{"compound": "PbTiO3/BaTi0.75Sn0.25O3 heterojunction on a (001) LaScO3 substrate", "method": "an ML model of a dielectric-dependent hybrid + spin-orbit coupling", "remark": "this method failed a lab check", "conduction band step from the first layer to the second layer [eV]": 0.05}